At the ML-r²SCAN level, tetragonal BaIn₄Mg₈ (No. 139) shows a bulk modulus of 40.7 GPa.
At the ML-r²SCAN+rVV10 level, trigonal Se(101̄0) deposited on orthorhombic InI(010) (remark: this method failed a lab check) shows a work of separation of 0.30 J/m².
According to ML-r²SCAN+rVV10, orthorhombic Br₃CeCl (No. 74) has a hole mass of 2.04 m_e.
At the ML-r²SCAN and r²SCAN+rVV10 level, orthorhombic K₆SeTe₂ (No. 71) shows an electronic permittivity of 3.25.
According to ML-r²SCAN+rVV10, amorphous Si–La–Zr–O (23.5 at.% Si, 7.6 at.% La, 3.5 at.% Zr and 65.4 at.% O) (remark: a learned potential made the glass) has a Young's modulus of 71 GPa.
According to ML-r²SCAN, ScAl2B6 (P6/mmm) has an estimated band gap of 0.00 eV.
At the ML-r²SCAN level, crystalline Hf₃InN₄ deposited on a-HfO₂ (remark: a learned potential made the glass) shows a unrelaxed work of separation of 1.78 J/m².
At the ML-r²SCAN level, amorphous Al47Si44Ge9 oxide (remark: a learned potential made the glass) shows a static dielectric constant of 5.83.
According to ML-r²SCAN+rVV10, monoclinic As₂Se₃(010) deposited on cubic CaTe(100) (remark: this method failed a lab check) has a work of separation of 0.31 J/m².
At the ML-r²SCAN+rVV10 level, amorphous Zr61La39 oxide (remark: a learned potential made the glass) shows a formation energy of -3.73 eV/atom.
At the ML-r²SCAN level, the neutral point defect V_Se in monoclinic Ag₂GeHgS₃Se (No. 5) (Se-rich) shows a defect formation energy of 1.55 eV.
At the ML-HSE06 level, cubic Mn₂SSe₇Sn₃ (No. 198) shows an estimated band gap of 0.96 eV.
At the ML-HSE06 level, Li on Cd's site in CdZn4Te4S (Imm2) (remark: further charges may be stable) shows a transition level above valence band (0/-1) of 0.03 eV.
According to ML-r²SCAN with HSE06 band edges, the AlGaN₂(0001)–RuAl interface (remark: this method failed a lab check) has an electron barrier of 2.09 eV.
According to ML-HSE06 with spin-orbit coupling where it matters, averaged at 300 K, over all directions, orthorhombic Cu₂RbS₂Se₂V (No. 40) (carriers: holes) has a mean hole mass in HSE06 of 1.05 mₑ.
According to ML-r²SCAN+rVV10, bilayer InBr3 (remark: this method failed a lab check) has a work of separation of 0.176 J/m².
According to ML-r²SCAN and r²SCAN+rVV10, Ge3Te2Se4 (P21/c) has an electronic permittivity of 7.94.
According to an ML model of a dielectric-dependent hybrid + spin-orbit coupling, the La₀.₅Bi₀.₅Ga₀.₇₅In₀.₂₅O₃/NaSbO₃ heterojunction (substrate: AgNbO₃(001)) (remark: this method failed a lab check) has a hole barrier from the first layer into the second of 1.40 eV.
At the ML-r²SCAN level, amorphous Al65B27Si8 oxide (remark: a learned potential made the glass) shows a static dielectric constant of 6.72.
According to ML-r²SCAN+U, the (111) surface of Cs3K3Fe4F14 (I4cm) has a surface energy of 0.40 J/m2.
At the ML-r²SCAN level, K2SbO2(PO4) (Pnma) shows an electronic permittivity by r2SCAN of 2.56.
At the ML-r²SCAN level, a neutral Si vacancy in Y2SiS5 (P21/c) (Si-rich) shows a defect formation energy of 4.03 eV.
At the ML-r²SCAN level, orthorhombic ErGe₇Na₈SiTm₇ (No. 62) shows a mean linear thermal expansion at 300 K of 17.8 ppm/K.
At the ML-r²SCAN level, a (100) slab of monoclinic GeO₅Sc₂ (No. 15) shows an ionization energy of 6.80 eV.
At the ML-HSE06 + spin-orbit coupling level, the Al₀.₆₈₇₅In₀.₃₁₂₅As/In₀.₀₆₂₅Al₀.₂₅Ga₀.₆₈₇₅As₀.₄₃₇₅Sb₀.₅₆₂₅ heterojunction (substrate: GaAs₀.₅Sb₀.₅(001)) (remark: this method failed a lab check) shows an electron barrier from the first layer into the second of -0.04 eV.
According to ML-r²SCAN with hybrid band edges, GaAs with an a-B₀.₇Dy₀.₃O₁.₅ overlayer (remark: a learned potential made the glass; this method failed a lab check; 4f levels left out) has an electron barrier of 3.23 eV.
At the ML-r²SCAN level, monoclinic Ba₂GaO₁₁Sb₃Ti (No. 14) shows a hole mass of 2.95 m_e.
According to ML-r²SCAN, amorphous NaMgSiB (atomic ratio Na:Mg:Si:B = 26:9:62:3) (remark: a learned potential made the glass; the modulus is about 15% above a fully relaxed glass's) has a Young's modulus of 50.9 GPa.
At the ML-r²SCAN level, a (311) slab of spinel CdCo₂O₄ (from the bulk band edges) shows an ionization energy of 5.37 eV.
At the ML-r²SCAN level, trigonal Ga₂O₇Sb₂Tl₂ (No. 164) shows a mean electron mass of 0.64 m_e.
At the ML-r²SCAN with HSE06 band edges level, the point defect Ti_Si in monoclinic Gd₂O₉SiTi₂ (No. 12) (in the growth that favours it most) (remark: further charges may be stable) shows a formation energy with Fermi level in mid gap of 0.65 eV.
According to ML-r²SCAN, a (114) slab of tetragonal Cd₃Hg₂SeTe₄ (No. 119) (from the bulk band edges) has an ionization energy of 5.32 eV.